- Pt solute in Rh at 450 K: ML-DFT (r2SCAN) intergranular segregation free energy -0.22 eV
- Zn solute in Pt at 900 K: ML-DFT (r2SCAN) intergranular segregation free energy 0.02 eV
- Re solute in Cu at 700 K: ML-DFT (r2SCAN) intergranular segregation free energy -0.26 eV
- Mg solute in Ti at 650 K: ML-DFT (r2SCAN) intergranular segregation free energy -0.17 eV
- Y solute in Ru at 850 K: ML-DFT (r2SCAN) intergranular segregation free energy -1.09 eV
- Mn in Al at 400 K: ML-DFT (r2SCAN) intergranular segregation free energy -0.10 eV
- Ge solute in Ni at 700 K: ML-DFT (r2SCAN) intergranular segregation free energy -0.37 eV
- Zn solute in Rh at 750 K: ML-DFT (r2SCAN) intergranular segregation free energy -0.24 eV
- Os in Pt at 550 K: ML-DFT (r2SCAN) intergranular segregation free energy 0.01 eV
- Zr solute in Al at 750 K: ML-DFT (r2SCAN) intergranular segregation free energy -0.43 eV
- Zr solute in Ta at 750 K: ML-DFT (r2SCAN) intergranular segregation free energy -0.52 eV
- B solute in W at 750 K: ML-DFT (r2SCAN) intergranular segregation free energy -3.41 eV